# Predictions of a model fitted to DFT for possibly hypothetical materials (not simulated directly)

With ML-r²SCAN+rVV10, we obtain for the Cs3Th6Al3Bi8(110) surface in I4_132, cubic a specific surface energy of 0.64 J m⁻².